Surrogate-model predictions

{"formula": "hexagonal YSi2(10-11)/orthorhombic Fe3Al2Si4(001) interface", "xc": "estimated r2SCAN+rVV10", "work of separation [J/m²]": 2.65}
{"formula": "orthorhombic YSi(001)/hexagonal Zr(0001) interface", "xc": "estimated r2SCAN+rVV10", "work of separation [J/m²]": 2.74}
{"formula": "hexagonal Ru(0001)/tetragonal Dy2O2Te(101) interface", "xc": "estimated r2SCAN+rVV10", "remark": "this method failed a lab check: work of separation", "work of separation [J/m²]": 1.66}
{"formula": "α-Al(100)/rhombohedral RbYS2(10-14) interface", "xc": "estimated r2SCAN+rVV10", "remark": "this method failed a lab check: work of separation", "work of separation [J/m²]": 0.44}
{"formula": "tetragonal TiAl3(112)/body-centered cubic Li(100) interface", "xc": "estimated r2SCAN+rVV10", "work of separation [J/m²]": 1.52}
{"formula": "corundum-type In2O3(0001)–V(110) interface", "xc": "estimated r2SCAN+rVV10", "remark": "this method failed a lab check: a work of adhesion's change between two substrates", "work of separation [J/m²]": 4.58}
{"formula": "P63/mmc Mg(0001) on Cmc21 Cs2Se3(110)", "xc": "estimated r2SCAN+rVV10", "remark": "this method failed a lab check: work of separation", "work of separation [J/m²]": 0.81}
{"formula": "C15 PrPt2(100)/CsCl-type TiTc(111) interface", "xc": "estimated r2SCAN+rVV10", "work of separation [J/m²]": 4.04}